compound	symmetry	theory	specific isochoric heat capacity c$_{v}$ at T = 298 K [J g⁻¹ K⁻¹]
Ba3Ru2PO9	P-3m1	ML-r2SCAN+U	0.373
LaFe4BiO9	Pmn21	ML-r2SCAN+U	0.421
trigonal rubidium hexafluorotitanate(IV)	P3	ML-DFT-r2SCAN	0.583
trigonal Ba$_{2}$Be$_{2}$Al$_{2}$O$_{7}$	P312	ML-DFT-r2SCAN	0.482
tetragonal MoIr$_{3}$Al$_{2}$	P4/mmm	ML-DFT-r2SCAN	0.185
orthorhombic HgZn$_{3}$Te$_{4}$	Pmn2$_{1}$	ML-DFT-r2SCAN	0.213
orthorhombic Sr$_{2}$C	Pnnm	ML-DFT-r2SCAN	0.371
orthorhombic In(SeO$_{3}$)Br	Pbca	ML-r2SCAN+rVV10	0.377
ZnMnTi2O6	Cm	ML-r2SCAN+U	0.615
monoclinic PH$_{4}$BAsO$_{4}$F	Cc	ML-r2SCAN+rVV10	0.762
monoclinic MgCr$_{2}$Ga$_{6}$O$_{16}$	P2$_{1}$	ML-r2SCAN+U	0.566
tetragonal sodium cyanamide	I4/mmm	ML-DFT-r2SCAN	1.08
Pd9Cu2Pt	P4/mmm	ML-DFT-r2SCAN	0.225
tetragonal AgAuGa$_{2}$Te$_{4}$	I-4	ML-r2SCAN+rVV10	0.202
orthorhombic Ba$_{3}$Mg$_{2}$Ni$_{4}$	Pmmm	ML-r2SCAN+rVV10	0.311
monoclinic Mg$_{2}$AuGa	P2$_{1}$/m	ML-DFT-r2SCAN	0.303
hexagonal YIrCO	P6$_{3}$mc	ML-DFT-r2SCAN	0.252
rhombohedral Gd(HCO$_{2}$)$_{3}$	R-3c	ML-r2SCAN+rVV10	0.618
triclinic Cu$_{2}$SbN$_{2}$F$_{9}$	P1	ML-r2SCAN+rVV10	0.641
triclinic CuInTiSe$_{4}$	P1	ML-r2SCAN+rVV10	0.305
Sr2ZnF6	Cmce	ML-DFT-r2SCAN	0.568
rhombohedral NaBiTe$_{2}$	R-3m	ML-DFT-r2SCAN	0.202
orthorhombic Pt$_{2}$AlInO$_{8}$	Immm	ML-DFT-r2SCAN	0.326
monoclinic chromium orthoniobate	C2/m	ML-r2SCAN+U	0.522
K4BaGe3O9	C2	ML-DFT-r2SCAN	0.522
orthorhombic Ru$_{3}$ZnN$_{3}$	Cmcm	ML-DFT-r2SCAN	0.340
cubic Li$_{4}$MnI$_{6}$F	F-43m	ML-r2SCAN+U	0.330
orthorhombic La$_{3}$Si$_{4}$Ge$_{4}$	Immm	ML-DFT-r2SCAN	0.315
Ho2O2S	P-3m1	ML-DFT-r2SCAN	0.265
NaAsSe2	Ama2	ML-DFT-r2SCAN	0.371
orthorhombic Ca$_{2}$MgAs$_{2}$	Cmc2$_{1}$	ML-r2SCAN+rVV10	0.459
tetragonal Ba$_{2}$PtO$_{4}$	I4/mmm	ML-DFT-r2SCAN	0.282